{"compound": "Hf₂Sc₄Ti₆C₃N₉", "space_group": "P3m1", "system": "(011̄3) face", "method": "ML-RPBE", "RPBE adsorption energy of OH [eV]": -0.90}
{"compound": "Zr₇IrB₈", "space_group": "Pmmn", "system": "(010) face", "method": "ML-RPBE", "RPBE adsorption energy of H [eV]": -0.88}
{"compound": "Sr₂Rh₅B₄", "space_group": "Cmmm", "system": "(100) face", "method": "an ML model of the study of adsorption in HSE06 (starting from r2SCAN's structures)", "H₂O adsorption energy (HSE06) [eV]": -0.94}
{"compound": "NaAlO2", "space_group": "Pna21", "system": "(100) surface", "method": "ML-DFT-r2SCAN", "r²SCAN adsorption energy of H [eV]": -0.03}
{"compound": "IrTi4Te8", "space_group": "P-3m1", "system": "(02-21) surface", "method": "ML-BEEF-vdW, on RPBE's structures", "BEEF-vdW chlorine adsorption energy E_ads [eV]": -1.27}
{"compound": "Y₃Rh₄Zn", "space_group": "P4/mmm", "system": "(110) face", "method": "ML-RPBE", "RPBE adsorption energy of N [eV]": -0.72}
{"compound": "Ca₂InSn", "space_group": "Fm3̄m", "system": "(100) face", "method": "ML-RPBE", "RPBE adsorption energy of H [eV]": -0.18}
{"compound": "NaV6", "space_group": "Pm-3m", "system": "(111) surface", "method": "ML-RPBE", "RPBE adsorption energy of N [eV]": -2.52}
{"compound": "Hf₃TiAs₄", "space_group": "Pm3̄m", "system": "(100) face", "method": "an ML model of the study of adsorption in HSE06 (starting from r2SCAN+rVV10's structures)", "S adsorption energy (HSE06) [eV]": -1.19}
{"compound": "MgAl2ZrN4", "space_group": "I-42m", "system": "(102) surface", "method": "an ML model of the study of adsorption in HSE06+D4 (starting from r2SCAN's structures)", "ΔE_ads of H (HSE06-D4) [eV]": -0.70}
{"compound": "Mn₂TiO₄", "space_group": "Cmmm", "system": "(010) face", "method": "ML-DFT-r2SCAN", "r²SCAN adsorption energy of H [eV]": 0.37}
{"compound": "Hg2CdTe3", "space_group": "Imm2", "system": "(010) surface", "method": "ML-DFT-r2SCAN", "ΔE_ads(H₂O) at the r²SCAN level [eV]": -0.44}